Rh2Sb/AlN (10-10) metal-semiconductor junction / ML-DFT-r2SCAN / interfacial energy: 2.30 J/m²
TiSe/Ge (111) metal-semiconductor junction / ML-DFT-r2SCAN / interfacial energy: 0.79 J/m²
Ta5Si3/InGaAs2 (001) metal-semiconductor junction / ML-DFT-r2SCAN / interfacial energy: 1.19 J/m²
Mo2B/InP (001) metal-semiconductor junction / ML-DFT-r2SCAN / interfacial energy: 1.03 J/m²
YB2 on SiGe(001) / ML-DFT-r2SCAN / interfacial energy: 0.77 J/m²
Hf4CuSi4 on AlGaN2(0001) / ML-DFT-r2SCAN / interfacial energy: 0.26 J/m²
NiSb/ZnO (000-1) metal-semiconductor junction / ML-DFT-r2SCAN / interfacial energy: 1.20 J/m²
NbB2/AlN (10-10) metal-semiconductor junction / ML-DFT-r2SCAN / interfacial energy: 2.41 J/m²
Os/InAlP2 (110) metal-semiconductor junction / ML-DFT-r2SCAN / interfacial energy: 1.69 J/m²
MoSi2/Ga2AsSb (110) metal-semiconductor junction / ML-DFT-r2SCAN / interfacial energy: 1.75 J/m²
Zr3Au on GaP(001) / ML-DFT-r2SCAN / interfacial energy: -0.77 J/m²
PdSi/CdZnTe2 (110) metal-semiconductor junction / ML-DFT-r2SCAN / interfacial energy: 0.70 J/m²
RhGa/InGaP2 (110) metal-semiconductor junction / ML-DFT-r2SCAN / interfacial energy: 0.83 J/m²
TaAl3 on 4H-SiC(000-1) / ML-DFT-r2SCAN / interfacial energy: 1.73 J/m²
NiGa/Cd2SeTe (001) metal-semiconductor junction / ML-DFT-r2SCAN / interfacial energy: 0.93 J/m²
W2B/BP (001) metal-semiconductor junction / ML-DFT-r2SCAN / interfacial energy: 2.22 J/m²
PtGe2/BP (001) metal-semiconductor junction / ML-DFT-r2SCAN / interfacial energy: 0.88 J/m²
AuZn/InAlAs2 (001) metal-semiconductor junction / ML-DFT-r2SCAN / interfacial energy: 0.60 J/m²
V3Ir on GaP(110) / ML-DFT-r2SCAN / interfacial energy: 1.08 J/m²
CaSi/ZnO (0001) metal-semiconductor junction / ML-DFT-r2SCAN / interfacial energy: -3.49 J/m²
HfPd3 on Si(111), with segregated Sb / ML-DFT-r2SCAN / interfacial energy: 0.90 J/m²
LaIr2/GaAs (001) metal-semiconductor junction / ML-DFT-r2SCAN / interfacial energy: 0.08 J/m²
Hf/Cd2SeTe (001) metal-semiconductor junction / ML-DFT-r2SCAN / interfacial energy: -0.34 J/m²
FeB4/Si (001) metal-semiconductor junction / ML-DFT-r2SCAN / interfacial energy: 1.52 J/m²